Values estimated by a neural network for real and hypothetical materials (not first-principles results).

Calculations on Mg₃CdGa₂Se₇ (Cm) with ML-r²SCAN+rVV10 and r²SCAN yield a largest clamped film e31f of 0.261 C/m².
Calculations on Cu2CdSiTeS3 (Cm) with ML-DFT-r2SCAN yield a largest clamped film e31f of 0.284 C/m².
Calculations on Mg₇Tl₈ZnGa₈Se₃₂ (P2₁) with ML-r²SCAN+rVV10 and r²SCAN yield a largest clamped film e31f of 0.283 C/m².
Calculations on melilite-type Sr₂MgGe₂O₇ with ML-DFT-r2SCAN yield a largest clamped film e31f of 0.159 C/m².
Calculations on Tl₃Y₅O₁₂ (P1) with ML-DFT-r2SCAN yield a largest clamped film e31f of 0.206 C/m².
With ML-DFT-r2SCAN, we obtain for Am2NbO6 (P321) a largest clamped film e31f of 0.76 C/m².
With ML-r²SCAN+U and HSE06, we obtain for ZnCoSF₅ (P1) a largest clamped film e31f of 0.338 C/m².
With ML-DFT-r2SCAN, we obtain for MgHg₂S₃ (C2) a largest clamped film e31f of 0.55 C/m².